ML estimates for known or invented materials

ML-DFT (r2SCAN) predicts that NdCo2In [Pmma] has a localised surface plasmon Q factor (−ε_1/ε_2) for 633 nm light of 0.1.
ML-DFT (r2SCAN) gives Ca₆NbAu [Amm2] a localised surface plasmon Q factor (−ε_1/ε_2) for 633 nm light of 0.9.
ML-DFT (r2SCAN) gives GeTi₂Pt₄Zn [R3̄m] a localised surface plasmon Q factor (−ε_1/ε_2) for 633 nm light of 0.0.
ML-DFT (r2SCAN) predicts that Rh3Te2 [C2/c] has a localised surface plasmon Q factor (−ε_1/ε_2) for 633 nm light of 0.1.
ML-DFT (r2SCAN) predicts that BaZn₂Sn₂ [P4/nmm] has a localised surface plasmon Q factor (−ε_1/ε_2) for 633 nm light of 0.0.
ML-DFT (r2SCAN) predicts that Mg₂Ni₃Rh [R3̄m] has a localised surface plasmon Q factor (−ε_1/ε_2) for 633 nm light of 0.6.
ML-DFT (r2SCAN) gives Ta3Mn8Al [Fm-3] a localised surface plasmon Q factor (−ε_1/ε_2) for 633 nm light of 0.1.
ML-DFT (r2SCAN) gives Ni3Au4Sn [Im-3m] a localised surface plasmon Q factor (−ε_1/ε_2) for 633 nm light of 0.3.
ML-r²SCAN+rVV10 gives PtS [R3̄m] a localised surface plasmon Q factor (−ε_1/ε_2) for 633 nm light of 0.1.
ML-DFT (r2SCAN) predicts that La₆NiSe₂ [P6̄2m] has a localised surface plasmon Q factor (−ε_1/ε_2) for 633 nm light of 0.5.
ML-DFT (r2SCAN) predicts that Ca₂Mg₅Zn₄ [C2/m] has a localised surface plasmon Q factor (−ε_1/ε_2) for 633 nm light of 1.2.
ML-DFT (r2SCAN) gives Y₅Mg₄Ag [P4/mmm] a localised surface plasmon Q factor (−ε_1/ε_2) for 633 nm light of 0.2.
ML-DFT (r2SCAN) gives InSbPRh₄ [Amm2] a localised surface plasmon Q factor (−ε_1/ε_2) for 633 nm light of 0.0.
ML-DFT (r2SCAN) predicts that MoRe2Sn2 [Fmmm] has a localised surface plasmon Q factor (−ε_1/ε_2) for 633 nm light of 0.0.
ML-DFT (r2SCAN) gives PdCaAu4 [Amm2] a localised surface plasmon Q factor (−ε_1/ε_2) for 633 nm light of 0.5.
ML-DFT (r2SCAN) gives CaNi₃PtSe₅ [P4/mmm] a localised surface plasmon Q factor (−ε_1/ε_2) for 633 nm light of 0.1.
ML-DFT (r2SCAN) gives CaMnPdGa₂ [P4/nmm] a localised surface plasmon Q factor (−ε_1/ε_2) for 633 nm light of 0.7.
ML-DFT (r2SCAN) gives In₈SnSb₂ [C2/m] a localised surface plasmon Q factor (−ε_1/ε_2) for 633 nm light of 1.1.
ML-DFT (r2SCAN) gives TaRu₂Te₆ [Amm2] a localised surface plasmon Q factor (−ε_1/ε_2) for 633 nm light of 0.0.
ML-DFT (r2SCAN) gives Pd₃Se [Immm] a localised surface plasmon Q factor (−ε_1/ε_2) for 633 nm light of 0.2.
ML-DFT (r2SCAN) predicts that Ba4Li2Zn3Sn8Au18 [Pm-3m] has a localised surface plasmon Q factor (−ε_1/ε_2) for 633 nm light of 0.5.
ML-DFT (r2SCAN) gives Pd₄Ca₃Ge [I4/mmm] a localised surface plasmon Q factor (−ε_1/ε_2) for 633 nm light of 0.7.
ML-DFT (r2SCAN) predicts that BaRu₂Zn₃ [P6/mmm] has a localised surface plasmon Q factor (−ε_1/ε_2) for 633 nm light of 0.3.
ML-DFT (r2SCAN) predicts that Au₅Ru₃ [Pbam] has a localised surface plasmon Q factor (−ε_1/ε_2) for 633 nm light of 0.5.